Machine-learning estimates for materials that may not exist (not simulated directly).

According to ML-r²SCAN+U, Al3CoO6 in Cmc21 has an elastic stiffness constant C44 of 80.3 GPa.

According to ML-r2SCAN meta-GGA, hexagonal potassium niobium telluride (KNbTe2) in P63/mmc has an elastic stiffness constant C44 of 32.3 GPa.

According to ML-r2SCAN meta-GGA, tetragonal intermetallic MoRu3 in I4/mmm has an elastic stiffness constant C44 of 215.8 GPa.

At the ML-r2SCAN meta-GGA level, tetragonal V2MnOIr2Al2 in P-4m2 shows an elastic stiffness constant C44 of 122.4 GPa.

According to ML-r2SCAN meta-GGA, rhombohedral ordered LaPd3Si0.5Ge0.5 in R-3m has an elastic stiffness constant C44 of 29.9 GPa.

At the ML-r2SCAN meta-GGA level, FeAl2Ge in Cmc21 shows an elastic stiffness constant C44 of 60.2 GPa.

According to ML-r²SCAN+rVV10, tetragonal ordered SnTe0.2S0.8 in I4 has an elastic stiffness constant C44 of 14.1 GPa.

At the ML-r2SCAN meta-GGA level, FeGaAs in Pm shows an elastic stiffness constant C44 of 47.1 GPa.

According to ML-r2SCAN meta-GGA, monoclinic intermetallic MgAuZn11 in C2/m has an elastic stiffness constant C44 of 32.6 GPa.

According to ML-r2SCAN meta-GGA, tetragonal NaMn4Ge12Au14 in P4/mbm has an elastic stiffness constant C44 of 19.0 GPa.

At the ML-r²SCAN+rVV10 level, hexagonal potassium cobalt telluride (K6CoTe4) in P63mc shows an elastic stiffness constant C44 of 9.7 GPa.

According to ML-r²SCAN+rVV10, trigonal ytterbium beryllium antimonide (YbBe2Sb2) in P-3m1 has an elastic stiffness constant C44 of 34.9 GPa.

At the ML-r2SCAN meta-GGA level, cubic MnPOsGa in F-43m shows an elastic stiffness constant C44 of 81.2 GPa.

According to ML-r²SCAN+U+rVV10, monoclinic PTeO4 in P21/c has an elastic stiffness constant C44 of 28.0 GPa.

According to ML-r2SCAN meta-GGA, cubic NaAsF6 in Fm-3m has an elastic stiffness constant C44 of 3.1 GPa.

At the ML-r2SCAN meta-GGA level, tetragonal intermetallic Ca3Ni2Zn in P4/mmm shows an elastic stiffness constant C44 of 26.6 GPa.